Machine-learning estimates, not calculations

Compound, Case, Functional, Binding energy evaluated at mid-gap [eV]
zircon-type ZrSiO4, B-on-Si substitution in the first coordination shell of one H atom in an interstitial position, ML-predicted HSE06, 1.18